Surrogate-model predictions

| Formula | Symmetry | System | Functional | Result |
|---|---|---|---|---|
| zinc-blende InP | - | B_In-Be_In complex | ML-estimated HSE06 | binding energy with pair and constituents neutral -0.16 eV |
| 2H-WSe2 | - | nearest-neighbour pair of the K_i defect and the In_W substitutional defect | surrogate HSE06 | complex binding energy for total charge 0 0.48 eV |
| alpha-quartz SiO2 | P3221 | single Re atom replacing Si adjacent to C occupying one Si site | surrogate HSE06 | pair binding energy for a Fermi level at the conduction band's bottom 1.35 eV |
| 4H-silicon carbide | P6₃mc | complex of a vanadium interstitial defect and a nickel interstitial defect | surrogate HSE06 hybrid DFT | pair binding energy (positive = bound) for Fermi energy at the valence band edge -0.65 eV |
| monoclinic HfO2 | - | oxygen vacancy next to an extra, interstitial beryllium atom | ML-predicted HSE06 | binding energy (positive if they attract) (Fermi level at mid-gap) -0.56 eV |
| α-SnO | P4/nmm | C replacing a Sn atom next to Ga replacing a Sn atom | surrogate HSE06 | binding energy of the complex formed via C_Sn(+1) + Ga_Sn(0) → C_Sn–Ga_Sn(+1) 0.72 eV |
| bulk hexagonal BN | - | nearest-neighbor pair of Mo at a B site and a C atom occupying a B site | surrogate HSE06 | binding energy (positive if they attract) (between neutral defects) 1.02 eV |
| wurtzite GaN | - | Zn-on-Ga substitution in the first coordination shell of a single Fe interstitial | ML-estimated HSE06 | defect-pair binding energy for Zn_Ga(0) + Fe_i(+2) → Zn_Ga–Fe_i(+2) 1.64 eV |
| C | Fd-3m | nearest-neighbour pair of Cl substituting for C and the Be_C substitutional defect | ML-predicted HSE06 | Fermi-level-dependent binding energy at the valence band's top 3.86 eV |
| orthorhombic Si2N2O | - | complex of the Cu_Si substitutional defect and the S_O substitutional defect at nearest-neighbour separation | ML-predicted HSE06 | binding energy (positive if they attract) (between neutral defects) 2.86 eV |
| bixbyite In2O3 | Ia-3 | one Ag atom in place of a host In atom and substitutional Si on the In site side by side | ML-estimated HSE06 | defect-pair binding energy for Ag_In(+1) + Si_In(+1) → Ag_In–Si_In(+2) 0.51 eV |
| wurtzite BeO | - | Zr occupying one Be site next to As substituting for Be | ML-estimated HSE06 | binding energy for As_Be(+2) + Zr_Be(+2) → As_Be–Zr_Be(+4) -2.46 eV |
| Hf0.5Zr0.5O2 in hafnia's polar orthorhombic form, with Hf and Zr in alternate (001) planes | - | nearest-neighbour pair of Y occupying one Zr site and interstitial Co | ML-HSE06 | reaction energy gain for Y_Zr(-1) + Co_i(-1) → Y_Zr–Co_i(-2) 0.07 eV |
| diamond cubic Si | - | Pt_Si-Cr_i complex | ML-HSE06 | Fermi-level-dependent binding energy at the conduction band's bottom 1.32 eV |
| wurtzite ZnO | - | Fe_Zn substitution beside Cl replacing an O atom | ML-estimated HSE06 | binding energy (attraction positive) for Cl_O(+1) + Fe_Zn(+1) → Cl_O–Fe_Zn(+2) -0.69 eV |
| baddeleyite (ZrO2) | - | Cd in place of one Zr atom paired with Nb substituting for Zr | ML-estimated HSE06 | binding energy (positive if they attract) (Cd_Zr(-2) + Nb_Zr(-1) → Cd_Zr–Nb_Zr(-3)) -0.25 eV |
| zinc-blende GaP | F-43m | Sn_Ga-Ni_i pair | estimated HSE06 | binding energy (positive if they attract) (Fermi level at the conduction band's bottom) 0.05 eV |
| zircon, ZrSiO4 | - | single O vacancy and the Ge_Zr substitutional defect on neighbouring sites | estimated HSE06 | pair binding energy (Ge_Zr(0) + v_O(+2) → Ge_Zr–v_O(+2)) 0.89 eV |
| HfSiO4 | I41/amd | nearest-neighbor pair of a vacancy on the Si site and I at an O site | ML-predicted HSE06 | neutral binding energy 9.13 eV |
| quartz-type GeO2 | - | Sb substituting for Ge next to substitutional Y on the Ge sublattice | ML-predicted HSE06 | complex binding energy, Sb_Ge(+1) + Y_Ge(+1) → Sb_Ge–Y_Ge(+2) -0.02 eV |
| sapphire (Al2O3) | - | La substituting for Al next to Te in place of one O atom | estimated HSE06 | binding energy when E_F lies at the conduction band's bottom 0.57 eV |
| beta-Ga2O3 | C2/m | In_Ga-Fe_i pair | ML-estimated HSE06 | complex binding energy, In_Ga(0) + Fe_i(+2) → In_Ga–Fe_i(+2) -0.03 eV |
| germanium | - | complex of the Zn_Ge substitutional defect and one Al atom in place of a host Ge atom at nearest-neighbour separation | ML-estimated HSE06 | binding energy for all-neutral constituents -0.13 eV |
| rhombohedral LaAlO3 | R-3c | Be_La-Li_i complex | ML-estimated HSE06 | neutral-state association energy 5.57 eV |
| cubic AlAs | - | Be_Al-Zr_Al complex | ML-HSE06 | binding energy (positive if they attract) (Be_Al(-1) + Zr_Al(0) → Be_Al–Zr_Al(-1)) 0.14 eV |
| zinc-blende GaAs | - | Fe_Ga-Ni_Ga pair | estimated HSE06 | energy gain upon Fe_Ga(0) + Ni_Ga(0) → Fe_Ga–Ni_Ga(0) 0.15 eV |
| zinc-blende SiGe | - | As_Si-Pt_Ge pair, an ordered alloy | ML-HSE06 | complex binding energy for total charge -1 1.04 eV |
| wurtzite AlN | - | As-on-N substitution paired with a vacancy on the N sublattice at nearest-neighbour distance | ML-HSE06 | reaction energy gain for As_N(+1) + v_N(+2) → As_N–v_N(+3) 0.44 eV |
| rutile SnO2 | P42/mnm | one Ba atom in place of a host Sn atom next to Ca substituting for Sn | surrogate HSE06 | stabilization energy of the pair in Ba_Sn(-2) + Ca_Sn(-2) → Ba_Sn–Ca_Sn(-4) -1.35 eV |